Estimated by a model fitted to DFT

At the surrogate r2SCAN+rVV10 level, P-3m1 Ta2C(0001)/P6_3/mmc Re(10-11) shows a work of separation of 6.43 J/m².
According to surrogate r2SCAN+rVV10, Pm-3m Ba3SnO(110)/I-42m Cu2CdSnS4(001) (remark: this method failed a lab check: work of separation) has a work of separation of 1.11 J/m².
At the surrogate r2SCAN+rVV10 level, P63/mmc Nb2AlC(0001) on F-43m AlP(100) (remark: this method failed a lab check: work of separation) shows a work of separation of 3.24 J/m².
According to surrogate r2SCAN+rVV10, Pm-3m HfRu(100)/Fm-3m K2Te(110) (remark: this method failed a lab check: work of separation) has a work of separation of 1.17 J/m².
At the surrogate r2SCAN+rVV10 level, Pm-3m MgPd(110)/Fm-3m Pt(111) shows a work of separation of 3.59 J/m².
According to surrogate r2SCAN+rVV10, Fm-3m ScSb(100)/P6_3/mmc YSF(10-10) (remark: this method failed a lab check: work of separation) has a work of separation of 0.39 J/m².
According to surrogate r2SCAN+rVV10, P6_3/mmc Re(0001)/Fd-3m ZnAl2S4(110) (remark: this method failed a lab check: work of separation) has a work of separation of 1.68 J/m².
According to surrogate r2SCAN+rVV10, I4/mmm MoSi2(001)/P4/mbm Hf3Si2(111) has a work of separation of 3.59 J/m².